Surrogate-model predictions

Crystal	Method	Remark	Result
Ta2Te3 (20-1) [C2/m] on a CdCN2 (01-12) [R-3m] substrate	surrogate r2SCAN+rVV10	this method failed a lab check: work of separation	interface separation energy 0.37 J m-2
Cu6Sn5 (001) [C2/c] on a Zr3Ge (100) [P42/n] substrate	surrogate r2SCAN+rVV10	-	interface separation energy 3.04 J m-2
Pt2Si3 (0001) [P63/mmc] on a Ni3C (01-12) [R-3c] substrate	surrogate r2SCAN+rVV10	-	interface separation energy 4.32 J m-2
BaZrO3 (100) [Pm-3m] on an AlInP2 (001) [P-4m2] [zincblende (100)] substrate	surrogate r2SCAN+rVV10	-	interface separation energy 1.25 J m-2
Ta2Si (211) [I4/mcm] on a VH2 (111) [Fm-3m] substrate	surrogate r2SCAN+rVV10	-	interface separation energy 3.37 J m-2
HfSe3 (001) [P21/m] on a MgF2 (110) [P42/mnm] substrate	surrogate r2SCAN+rVV10	-	interface separation energy 0.22 J m-2
P63/mmc Cr2AlC(0001) on R-3m GeSb2Te4(0001)	surrogate r2SCAN+rVV10	this method failed a lab check: work of separation	interface separation energy 2.13 J m-2
ZrW2 (110) [Fd-3m] on a Cu (100) [Fm-3m] substrate	surrogate r2SCAN+rVV10	-	interface separation energy 4.19 J m-2
SrCN2 (01-12) [R-3m] on a SrGd2O4 (001) [Pnma] substrate	surrogate r2SCAN+rVV10	-	interface separation energy 0.92 J m-2
Ir (110) [Fm-3m] on a Ge (100) [Fd-3m] substrate	surrogate r2SCAN+rVV10	this method failed a lab check: work of separation	interface separation energy 4.21 J m-2
W (110) [Im-3m] on a Li2PdO2 (011) [Immm] substrate	surrogate r2SCAN+rVV10	this method failed a lab check: work of separation	interface separation energy 1.92 J m-2
B-ended aluminium diboride-structured TaB2 (0001)–CuZn (110) interface	surrogate r2SCAN+rVV10	this method has passed no lab check, and failed one on pairs that react	work of interfacial separation per unit area 2.56 J m-2
P63/mmc Re(0001) on Pbam Y4C5(110)	surrogate r2SCAN+rVV10	-	interface separation energy 3.25 J m-2
CoB (001) [Pnma] on an Ag (111) [Fm-3m] substrate	surrogate r2SCAN+rVV10	-	interface separation energy 2.55 J m-2
Bi (0001) [R-3m] on a MgBe2N2 (0001) [P-3m1] substrate	surrogate r2SCAN+rVV10	this method failed a lab check: work of separation	interface separation energy 0.35 J m-2
MnPt (001) [P4/mmm] on an Y2BiO2 (001) [I4/mmm] substrate	surrogate r2SCAN+rVV10	-	interface separation energy 2.95 J m-2